Approximate values from a learned model for real and hypothetical materials.

We ran ML-r2SCAN+rVV10 on the (0 1 0) facet of RuTe8Cl2 (C2/c) (from the bulk band edges) and found that its ionization potential is 5.24 eV. We ran ML-HSE06 on Ba3Hf2Zn13O20 (I-4m2) and found that its predicted Eg is 3.28 eV. When S at the Bi position in K9MgAg4BiF18 (P4_2nm) is calculated with ML-r2SCAN with HSE06 band edges (remark: further charges may be stable), the E(0/-) - E_VBM is 1.81 eV. We ran ML-HSE06+SOC on the interface of Ga0.8125In0.1875Sb with AlSb0.9375As0.0625 on a (001) InP substrate (remark: this method failed a lab check) and found that its ΔEv (In0.1875Ga0.8125Sb relative to AlAs0.0625Sb0.9375) is 0.59 eV. When the (10-11) facet of BNb2 (P6_222) is calculated with ML-r²SCAN, the vacuum work function is 3.56 eV. We ran ML-r2SCAN+rVV10 with HSE06 band edges on γ-Bi2MoO6 (100) with a cubic BaSnO3 (110) overlayer and found that its ΔEv (BaSnO3 relative to Bi2MoO6) is -0.36 eV. When BAs (001) covered by ZrCu5 is calculated with ML-r²SCAN, the energy per unit interface area is 0.67 J m⁻². When Li at the Cd position in MgCd3Te4 (P-43m) (growth conditions most conducive to defect formation) is calculated with ML-r2SCAN+rVV10 with HSE06 band edges (remark: further charges may be stable), the defect formation energy E^f for a mid-gap Fermi level is 0.23 eV. When fcc Au (111)/C-type Pr2O3 (110), fit 2 is calculated with ML-r2SCAN+rVV10 with HSE06 band edges (remark: this method failed a lab check; 4f levels left out), the n-type SBH is 2.86 eV. When AuAg3In (P2_1) is calculated with ML-r²SCAN, the formation energy per atom is -0.07 eV atom⁻¹. When amorphous Al30Si28Mg22Sc20 oxide is calculated with ML-r²SCAN (remark: a learned potential made the glass), the E_form is -3.14 eV atom⁻¹. When Im-3m Cs(111) on Pm-3m BaSnO3(110) is calculated with ML-r2SCAN+rVV10 (remark: this method failed a lab check), the W_sep is 1.17 J m⁻². We ran an ML model of a dielectric-dependent hybrid+SOC on the interface of K0.5Na0.5Ta0.75Sb0.25O3 with LaAlO3 on a (001) La0.5Bi0.5Al0.75Sc0.25O3 substrate (remark: this method failed a lab check) and found that its ΔEc (LaAlO3 relative to K0.5Na0.5Ta0.75Sb0.25O3) is 1.50 eV. When AlAs (001) covered by CaGe2 is calculated with ML-r²SCAN, the energy per unit interface area is -0.14 J m⁻². We ran ML-HSE06+SOC on In0.3125Ga0.6875As0.0625Sb0.9375/In0.0625Al0.9375Sb on InAs(001) (remark: this method failed a lab check) and found that its ΔEv (In0.3125Ga0.6875As0.0625Sb0.9375 relative to In0.0625Al0.9375Sb) is 0.45 eV. When Ni at the Sc position in orthorhombic scandium tungstate is calculated with ML-r2SCAN with HSE06 band edges (remark: further charges may be stable), the E(0/-) - E_VBM is 1.98 eV. We ran ML-r2SCAN with HSE06's shift on Si0.61Zr0.23B0.16O1.92 glass (remark: a learned potential made the glass; this method failed a lab check) and found that its predicted Tauc gap is 5.95 eV. When a dilute Ag solute in Te (Fm-3m) is calculated with ML-r²SCAN, the heat of solution with respect to the pure elemental solute is 0.02 eV. When Ti2N (110) covered by Ru (0001) is calculated with ML-r2SCAN+rVV10 (remark: this method failed a lab check), the W_sep is 4.14 J m⁻². When TiCr3 (P6_3/mmc) is calculated with ML-r²SCAN, the predicted Eg is 0.00 eV. When a dilute Mn solute in Ge (Fm-3m) is calculated with ML-r²SCAN, the heat of solution with respect to the pure elemental solute is 0.62 eV. We ran ML-r2SCAN with HSE06 band edges on interstitial O in K2Zn(H2Ca2O7)2·2H2O (P-1) (remark: further charges may be stable) and found that its E(0/-) - E_VBM is 2.21 eV. We ran ML-r²SCAN on Cs3B6H12S4Br (P6_3mc) (temperature: 300) and found that its r2SCAN-BTE orientationally averaged lattice thermal conductivity at room temperature in the isotopically pure limit is 0.61 W/mK. We ran ML-r2SCAN+rVV10 with HSE06 band edges on cubic LaB6 (111)/antifluorite Be2C (111) (remark: this method failed a lab check) and found that its n-type SBH is 1.28 eV. We ran ML-r2SCAN on a learned potential's paths on Al migration by the vacancy mechanism in CuAl12 (Im-3) (path: the easiest) and found that its activation energy for migration is 0.61 eV. When HfZr3Te2O14 (P321) is calculated with ML-r²SCAN, the bulk modulus B0 is 154 GPa. When the interface of KNbO3 with Y0.5La0.5ScO3 on a (001) AgNbO3 substrate is calculated with an ML model of a dielectric-dependent hybrid+SOC (remark: this method failed a lab check), the ΔEc (La0.5Y0.5ScO3 relative to KNbO3) is 3.45 eV. When Ge22Se32Si10Te36 glass is calculated with ML-HSE06 (remark: a learned potential made the glass), the predicted energy gap excluding band tails is 1.67 eV. We ran ML-r2SCAN+rVV10 on the (01-13) facet of diphosphorus triselenide (P2Se3) (P3_1) and found that its surface formation energy is 0.21 J m⁻². When SrMg4Co2 (P4_2/mnm) is calculated with ML-r²SCAN, the Drude plasma energy ħΩ_p is 2.83 eV. We ran ML-r2SCAN, quasi-harmonic to first order on chromium diarsenide (CrAs2) (P6_2) and found that its αV/3 at room temperature (r2SCAN) is 11.1 ppm/°C. When the (2-1-12) facet of Ga2S5 (P-31c) is calculated with ML-r²SCAN, the ionization potential is 5.94 eV.